Machine-learning estimates (not simulated directly):

| compound | theory | remark | result |
|---|---|---|---|
| AlSb₀.₃₇₅As₀.₆₂₅/Al₀.₆₈₇₅In₀.₃₁₂₅P on a (001) GaAs substrate | ML-HSE06 with spin–orbit coupling | this method failed a lab check | CBM of In₀.₃₁₂₅Al₀.₆₈₇₅P relative to AlAs₀.₆₂₅Sb₀.₃₇₅ -0.09 eV |
| In₀.₁₈₇₅Al₀.₀₆₂₅Ga₀.₇₅As/In₀.₆₂₅Al₀.₁₂₅Ga₀.₂₅As₀.₅P₀.₅ on a (110) In₀.₃₁₂₅Ga₀.₆₈₇₅As substrate | ML-HSE06 with spin–orbit coupling | this method failed a lab check | CBM of In₀.₆₂₅Al₀.₁₂₅Ga₀.₂₅As₀.₅P₀.₅ relative to In₀.₁₈₇₅Al₀.₀₆₂₅Ga₀.₇₅As 0.17 eV |
| AlP₀.₃₁₂₅As₀.₆₈₇₅/GaSb₀.₃₁₂₅As₀.₆₈₇₅ on a (001) GaAs substrate | ML-HSE06 with spin–orbit coupling | this method failed a lab check | CBM of GaAs₀.₆₈₇₅Sb₀.₃₁₂₅ relative to AlAs₀.₆₈₇₅P₀.₃₁₂₅ 0.15 eV |
| Ga₀.₁₂₅Al₀.₈₇₅As/Al₀.₆₈₇₅Ga₀.₃₁₂₅As₀.₃₁₂₅P₀.₆₈₇₅ on a (001) GaAs substrate | ML-HSE06 with spin–orbit coupling | this method failed a lab check | CBM of Al₀.₆₈₇₅Ga₀.₃₁₂₅As₀.₃₁₂₅P₀.₆₈₇₅ relative to Al₀.₈₇₅Ga₀.₁₂₅As -0.23 eV |
| In0.125Al0.625Ga0.25N/Al0.75Ga0.25N on Al0.625Ga0.375N(0001) | ML-HSE06 with spin–orbit coupling | this method failed a lab check | CBM of Al₀.₇₅Ga₀.₂₅N relative to In₀.₁₂₅Al₀.₆₂₅Ga₀.₂₅N 0.69 eV |
| Cd₀.₃₇₅Zn₀.₆₂₅Te/Mg₀.₂₅Zn₀.₇₅Te on a (001) ZnTe substrate | ML-HSE06 with spin–orbit coupling | this method failed a lab check | CBM of Zn₀.₇₅Mg₀.₂₅Te relative to Zn₀.₆₂₅Cd₀.₃₇₅Te 0.30 eV |
| Ga₀.₂₅Al₀.₇₅Sb/InAs on a (001) AlSb substrate | ML-HSE06 with spin–orbit coupling | this method failed a lab check | CBM of InAs relative to Al₀.₇₅Ga₀.₂₅Sb -1.44 eV |
| Ga₀.₁₂₅In₀.₈₇₅As/AlSb₀.₃₁₂₅As₀.₆₈₇₅ on a (110) In₀.₇₅Al₀.₂₅As substrate | ML-HSE06 with spin–orbit coupling | this method failed a lab check | CBM of AlAs₀.₆₈₇₅Sb₀.₃₁₂₅ relative to In₀.₈₇₅Ga₀.₁₂₅As 1.01 eV |
| CdTe₀.₁₂₅Se₀.₈₇₅/InAs₀.₀₆₂₅P₀.₆₈₇₅Sb₀.₂₅ on a (001) GaSb substrate | ML-HSE06 with spin–orbit coupling | this method failed a lab check | CBM of InAs₀.₀₆₂₅P₀.₆₈₇₅Sb₀.₂₅ relative to CdSe₀.₈₇₅Te₀.₁₂₅ 0.01 eV |
| In0.9375Al0.0625P/In0.75Al0.25As on InP(001) | ML-HSE06 with spin–orbit coupling | this method failed a lab check | CBM of In₀.₇₅Al₀.₂₅As relative to In₀.₉₃₇₅Al₀.₀₆₂₅P -0.20 eV |
| Al₀.₅₆₂₅Ga₀.₄₃₇₅As₀.₇₅P₀.₂₅/Si₀.₅Ge₀.₃₇₅Sn₀.₁₂₅ on a (001) GaAs substrate | ML-HSE06 with spin–orbit coupling | this method failed a lab check | CBM of Si₀.₅Ge₀.₃₇₅Sn₀.₁₂₅ relative to Al₀.₅₆₂₅Ga₀.₄₃₇₅As₀.₇₅P₀.₂₅ -0.21 eV |
| Ga₀.₃₁₂₅In₀.₆₈₇₅As/AlSb on a (110) InAs substrate | ML-HSE06 with spin–orbit coupling | this method failed a lab check | CBM of AlSb relative to In₀.₆₈₇₅Ga₀.₃₁₂₅As 1.39 eV |